Formula & Space group & Functional & Estimated VBM–CBM gap [eV] \\
\hline
RhCoV4 & Cmmm, orthorhombic & ML-DFT (r2SCAN) & 0.00 \\
Mn7HgNi8O16 & Cm, monoclinic & ML-r²SCAN+U & 0.68 \\
Tc3AlCu3LaO12 & P2_1/m, monoclinic & ML-r²SCAN+U & 0.72 \\
Sn2Co10Zr15Ge3 & Cmmm, orthorhombic & ML-DFT (r2SCAN) & 0.00 \\
Pt3Zn3Al6Y10 & P6_3/mmc, hexagonal & ML-DFT (PBEsol) & 0.00 \\
RhSb2 & I4/mcm, tetragonal & ML-r²SCAN+rVV10 & 0.00 \\
Ce5GeSb3 & P6_3/mcm, hexagonal & ML-DFT (r2SCAN) & 0.00 \\
Ge2HCl2F & P4/nmm & ML-DFT (r2SCAN) & 2.85 \\